{"compound": "CaTi₂O₅", "space_group": "Pnma, #62", "method": "ML-r2SCAN shifted to the HSE06 gap", "n(589 nm)": 2.0}
{"compound": "KPdGaO4", "space_group": "Imma", "method": "ML-r2SCAN shifted to the HSE06 gap", "n(589 nm)": 2.3}
{"compound": "phosgenite-type Pb₂(CO₃)Br₂", "method": "ML-r2SCAN shifted to the HSE06 gap + spin-orbit coupling", "n(589 nm)": 2.3}
{"compound": "C₁₄H₁₀N₂NiSi₄S₄", "space_group": "P1̄, #2", "method": "ML-r2SCAN+rVV10 shifted to the HSE06 gap", "n(589 nm)": 2.1}
{"compound": "GdMnO₃", "space_group": "P6₃/mmc, #194", "method": "ML-r2SCAN+U shifted to the HSE06 gap", "n(589 nm)": 2.3}
{"compound": "KCoTiTe₃", "space_group": "P2₁/m, #11", "method": "ML-r2SCAN shifted to the HSE06 gap", "n(589 nm)": 3.2}
{"compound": "ferroelectric colemanite (CaB₃O₄(OH)₃·H₂O)", "method": "ML-r2SCAN shifted to the HSE06 gap", "n(589 nm)": 1.6}
{"compound": "Hf4Ti2Ga6O21", "space_group": "P1", "method": "ML-r2SCAN shifted to the HSE06 gap", "n(589 nm)": 2.1}
{"compound": "LuMoN₃", "space_group": "C2/c, #15", "method": "ML-r2SCAN shifted to the HSE06 gap", "n(589 nm)": 2.9}
{"compound": "Sr₂ScGaSe₅", "space_group": "Cmc2₁, #36", "method": "ML-r2SCAN+rVV10 shifted to the HSE06 gap", "n(589 nm)": 2.7}
{"compound": "K₂LiPaS₄", "space_group": "R3̄, #148", "method": "ML-r2SCAN shifted to the HSE06 gap", "n(589 nm)": 2.3}
{"compound": "Sr₂GeO₂S₂", "space_group": "C2/m, #12", "method": "ML-r2SCAN shifted to the HSE06 gap", "n(589 nm)": 2.1}
{"compound": "Cs₂TlInO₃", "space_group": "C2/m, #12", "method": "ML-r2SCAN+rVV10 shifted to the HSE06 gap", "n(589 nm)": 2.1}
{"compound": "In13SbSe19S3", "space_group": "Imma", "method": "ML-r2SCAN shifted to the HSE06 gap", "n(589 nm)": 3.1}
{"compound": "Na₃Ho₂CrO₆", "space_group": "C2/m, #12", "method": "ML-r2SCAN+U shifted to the HSE06 gap", "n(589 nm)": 1.9}
{"compound": "Fr₃InNi₂O₉", "space_group": "C2/m, #12", "method": "ML-r2SCAN+U shifted to the HSE06 gap", "n(589 nm)": 2.2}
{"compound": "Cs₄Ni₇(PO₄)₆", "space_group": "Cm, #8", "method": "ML-r2SCAN+U shifted to the HSE06 gap", "n(589 nm)": 1.7}
{"compound": "HoRhTeO6", "space_group": "P-31c", "method": "ML-r2SCAN shifted to the HSE06 gap", "n(589 nm)": 2.1}
{"compound": "C₁₀H₁₂Cl₄NaN₂", "space_group": "C2/c, #15", "method": "ML-r2SCAN+rVV10 shifted to the HSE06 gap", "n(589 nm)": 1.9}
{"compound": "MgFe₃(CO₃)₄", "space_group": "P1̄, #2", "method": "ML-r2SCAN+U shifted to the HSE06 gap", "n(589 nm)": 1.8}
{"compound": "Al₃Si₆Ag₂As₉", "space_group": "P1, #1", "method": "ML-r2SCAN shifted to the HSE06 gap", "n(589 nm)": 4.2}
{"compound": "Ge₂₄N₃₁H", "space_group": "P1, #1", "method": "ML-r2SCAN shifted to the HSE06 gap", "n(589 nm)": 2.2}
{"compound": "cadmium chlorapatite (Cd₅(PO₄)₃Cl)", "method": "ML-r2SCAN shifted to the HSE06 gap", "n(589 nm)": 1.8}
{"compound": "Li2NaH3", "space_group": "C2/c", "method": "ML-r2SCAN shifted to the HSE06 gap", "n(589 nm)": 1.8}
{"compound": "Ba₂Si₂Ag₂S₁₅", "space_group": "P1̄, #2", "method": "ML-r2SCAN shifted to the HSE06 gap", "n(589 nm)": 2.5}
{"compound": "CaMnGe₂Se₄", "space_group": "Cmcm, #63", "method": "ML-r2SCAN+rVV10 shifted to the HSE06 gap", "n(589 nm)": 4.3}
{"compound": "Ra₃Li₃Ce₃PaAsS₁₃", "space_group": "Cmcm, #63", "method": "ML-r2SCAN+rVV10 shifted to the HSE06 gap", "n(589 nm)": 2.7}
{"compound": "K₂MgNiSi₂O₇", "space_group": "P312, #149", "method": "ML-r2SCAN+U shifted to the HSE06 gap", "n(589 nm)": 1.7}
{"compound": "Co₂P₄O₁₃", "space_group": "P1, #1", "method": "ML-r2SCAN+U shifted to the HSE06 gap", "n(589 nm)": 2.0}
{"compound": "MgCaPtO₄", "space_group": "Imma, #74", "method": "ML-r2SCAN shifted to the HSE06 gap", "n(589 nm)": 2.1}
{"compound": "Rb₃Gd₃SnGe₂S₉", "space_group": "P6₃/mmc, #194", "method": "ML-r2SCAN+rVV10 shifted to the HSE06 gap", "n(589 nm)": 2.7}
{"compound": "H₁₃C₁₄SNO₂", "space_group": "Cc, #9", "method": "ML-r2SCAN+rVV10 shifted to the HSE06 gap", "n(589 nm)": 1.9}